Estimates for ideal, clean interfaces

| Formula | Functional | Work per unit area to separate the interface into two free surfaces [J m-2] |
|---|---|---|
| film of AgYTe2(001) (P-42_1m) on BiVO4(010) (Pbcn) | estimated r2SCAN+rVV10 | 0.76 |
| film of LaMg2(111) (Fd-3m) on Pt2Te3(0001) (R-3m) | estimated r2SCAN+rVV10 | 1.54 |